Estimates for ideal, clean interfaces

According to ML-r2SCAN+rVV10, cubic Si(110) deposited on trigonal CaI2(0001) has a work of separation of 0.2 J/m².
According to ML-r2SCAN+rVV10, bcc Li(100) deposited on orthorhombic CaBr2(100) (remark: this method failed a lab check: work of separation) has a work of separation of 0.37 J/m².